Estimates, from a fitted model

For each compound: ML-estimated band gap E_g [eV]; ML-estimated mean atomic volume [Å^3]; ML-estimated linear thermal expansion coefficient [10⁻⁶/K]; ML-estimated melting point [K]; ML-estimated bulk modulus [GPa]
InSb0.13As0.87: 0.27, 28.7, 4.8, 1055, 58
PbSn3Li2S6: 1.27, 22.5, 17.3, 920, 33.5
Na0.8Fe1.6Se1.92Te0.08: 0.69, 21.7, 21.5, 1046, 27.7
SrSbClO2: 3.60, 19.06, 17.2, 1208, 47.7
Ba2FeSbO6: 2.13, 13.40, 9.4, 1943, 159
Rb2LaS7Sb2: 2.06, 28.9, 22.1, 947, 22.1
TbH2Te0.4S0.6O5F: 4.68, 11.46, 15.0, 971, 64
ZnK2Ge3Te8: 1.10, 33.6, 22.2, 783, 17.3
SnSc2O5: 4.82, 12.90, 7.2, 2361, 170